Output of a DFT surrogate for materials that may not exist (not first-principles results).

Calculations on Zr7Se2Br8N7 (space group P-1) with ML-r2SCAN+rVV10 yield a bandgap pressure coefficient αP of -15 meV/GPa.

Calculations on Sc2ZnSe4 (space group Fd-3m) with ML-r2SCAN+rVV10 yield a bandgap pressure coefficient αP of -22 meV/GPa.